Q: What does ML-HSE06+SOC give for the junction between In0.5625Al0.1875Ga0.25As and AlSb, (001) orientation, at the in-plane lattice constant of InP (remark: this method failed a lab check)?
A: The conduction band offset Ec(AlSb) − Ec(In0.5625Al0.1875Ga0.25As) is 0.72 eV.

Task: estimate the ML-HSE06+SOC result for AlAs0.1875P0.8125/GaSb on AlAs0.25P0.75(001) (remark: this method failed a lab check).
Answer: conduction band offset Ec(GaSb) − Ec(AlAs0.1875P0.8125) 0.21 eV

Q: What does ML-HSE06+SOC give for the junction between AlAs0.1875P0.8125 and In0.1875Ga0.8125P, (001) orientation, at the in-plane lattice constant of Ge (remark: this method failed a lab check)?
A: The conduction band offset Ec(In0.1875Ga0.8125P) − Ec(AlAs0.1875P0.8125) is 0.42 eV.

Task: estimate the ML-HSE06+SOC result for the junction between GaAs0.375P0.625 and AlAs0.4375P0.5625, (110) orientation, at the in-plane lattice constant of MgS0.6875Se0.3125 (remark: this method failed a lab check).
Answer: conduction band offset Ec(AlAs0.4375P0.5625) − Ec(GaAs0.375P0.625) -0.08 eV

Q: What does ML-HSE06+SOC give for the junction between Hg0.1875Zn0.75Cd0.0625Te and Al0.375Ga0.625Sb, (001) orientation, at the in-plane lattice constant of In0.3125Ga0.6875Sb (remark: this method failed a lab check)?
A: The conduction band offset Ec(Al0.375Ga0.625Sb) − Ec(Hg0.1875Zn0.75Cd0.0625Te) is 0.00 eV.

Q: What does ML-HSE06+SOC give for the junction between Zn0.3125Cd0.6875Te and CdTe, (001) orientation, at the in-plane lattice constant of Zn0.1875Cd0.8125Te (remark: this method failed a lab check)?
A: The conduction band offset Ec(CdTe) − Ec(Zn0.3125Cd0.6875Te) is -0.10 eV.

Q: What does ML-HSE06+SOC give for O/GaAs on GaAs(110) (remark: this method failed a lab check)?
A: The conduction band offset Ec(GaAs) − Ec(O) is -0.23 eV.

Task: estimate the ML-HSE06+SOC result for the junction between In0.125Ga0.875As and In0.5Al0.3125Ga0.1875P, (001) orientation, at the in-plane lattice constant of GaAs (remark: this method failed a lab check).
Answer: conduction band offset Ec(In0.5Al0.3125Ga0.1875P) − Ec(In0.125Ga0.875As) 0.40 eV

Q: What does ML-HSE06+SOC give for the junction between In0.75Al0.25P and GaAs0.8125P0.1875, (110) orientation, at the in-plane lattice constant of InP (remark: this method failed a lab check)?
A: The conduction band offset Ec(GaAs0.8125P0.1875) − Ec(In0.75Al0.25P) is -0.45 eV.

Task: estimate the ML-HSE06+SOC result for In0.9375Al0.0625As/In0.4375Al0.5625As on In0.875Al0.125As(001) (remark: this method failed a lab check).
Answer: conduction band offset Ec(In0.4375Al0.5625As) − Ec(In0.9375Al0.0625As) 0.63 eV

Task: estimate the ML-HSE06+SOC result for the junction between In0.625Ga0.375P and In0.5625Al0.4375As, (001) orientation, at the in-plane lattice constant of InP (remark: this method failed a lab check).
Answer: conduction band offset Ec(In0.5625Al0.4375As) − Ec(In0.625Ga0.375P) 0.04 eV

Q: What does ML-HSE06+SOC give for In0.5625Ga0.4375As0.875P0.125/In0.5625Al0.4375As on ZnTe(001) (remark: this method failed a lab check)?
A: The conduction band offset Ec(In0.5625Al0.4375As) − Ec(In0.5625Ga0.4375As0.875P0.125) is 0.43 eV.

Task: estimate the ML-HSE06+SOC result for the junction between GaP and Al0.25Ga0.75As0.625P0.375, (001) orientation, at the in-plane lattice constant of Al0.0625Ga0.9375As0.4375P0.5625 (remark: this method failed a lab check).
Answer: conduction band offset Ec(Al0.25Ga0.75As0.625P0.375) − Ec(GaP) 0.16 eV

Task: estimate the ML-HSE06+SOC result for the junction between AlSb and Hg0.25Cd0.75Se, (110) orientation, at the in-plane lattice constant of Hg0.5Mg0.5Se (remark: this method failed a lab check).
Answer: conduction band offset Ec(Hg0.25Cd0.75Se) − Ec(AlSb) -1.36 eV

Q: What does ML-HSE06+SOC give for the junction between In0.5Ga0.5As and In0.625Al0.3125Ga0.0625As, (110) orientation, at the in-plane lattice constant of InP (remark: this method failed a lab check)?
A: The conduction band offset Ec(In0.625Al0.3125Ga0.0625As) − Ec(In0.5Ga0.5As) is 0.29 eV.

Task: estimate the ML-HSE06+SOC result for the junction between In0.1875Al0.0625Ga0.75As and ZnSe0.875Te0.125, (110) orientation, at the in-plane lattice constant of ZnSe (remark: this method failed a lab check).
Answer: conduction band offset Ec(ZnSe0.875Te0.125) − Ec(In0.1875Al0.0625Ga0.75As) 0.21 eV